Surrogate-model predictions

surrogate r2SCAN+rVV10 predicts that barium hexafluorogermanate (10-10) (R-3m) on top of magnesium ditelluride (100) (Pa-3) has an ideal work of separation of 0.4 J m-2.
surrogate r2SCAN+rVV10 gives potassium hydride (100) (Fm-3m) on top of Sr3Ti2O7(001) (I4/mmm) an ideal work of separation of 0.9 J m-2.
surrogate r2SCAN+rVV10 predicts that Nb3B4(001) (Immm) on top of HfRu(110) (Pm-3m) has an ideal work of separation of 4.6 J m-2.
surrogate r2SCAN+rVV10 predicts that Sr3BiN(110) (Pm-3m) on top of manganese sulfide (100) (Fm-3m) has an ideal work of separation of 0.7 J m-2.
surrogate r2SCAN+rVV10 predicts that Li2PdO2(001) (Immm) on top of dicalcium silicide (100) (Pnma) has an ideal work of separation of 1 J m-2.
surrogate r2SCAN+rVV10 predicts that Ni3Sn4(001) (C2/m) on top of LaPt2(100) (Fd-3m) has an ideal work of separation of 2.5 J m-2.
surrogate r2SCAN+rVV10 gives YCo5(10-10) (P6/mmm) on top of barium fluoride (111) (Fm-3m) (remark: this method failed a lab check: work of separation) an ideal work of separation of 0.8 J m-2.
surrogate r2SCAN+rVV10 gives the Al-terminated 211 MAX-structured Ti2AlC(0001)/scandium(0001) interface (remark: this method has passed no lab check, and failed one on pairs that react) an ideal work of separation of 3 J m-2.
surrogate r2SCAN+rVV10 gives PtAl(110) (P213) on top of gallium phosphate (10-12) (P3121) (remark: this method failed a lab check: work of separation) an ideal work of separation of 1.7 J m-2.
surrogate r2SCAN+rVV10 predicts that lanthanum monotelluride (100) (Fm-3m) on top of Co2MnGa(100) (Fm-3m) has an ideal work of separation of 2.1 J m-2.
surrogate r2SCAN+rVV10 gives aluminum diboride (0001) (P6/mmm) on top of silicon(111) (Fd-3m) (remark: this method failed a lab check: work of separation) an ideal work of separation of 2.2 J m-2.
surrogate r2SCAN+rVV10 predicts that Nb2Se3(10-1) (P21/m) on top of Nb3Se4(10-10) (P63/m) has an ideal work of separation of 1.6 J m-2.